compound; space group; functional; remark; highest zone-center phonon frequency [cm⁻¹]
CaTe2Tl2; R-3m; ML-r²SCAN+rVV10; without LO-TO splitting; 170
LiMo2O8Y; P-1; ML-DFT (r2SCAN); without LO-TO splitting; 949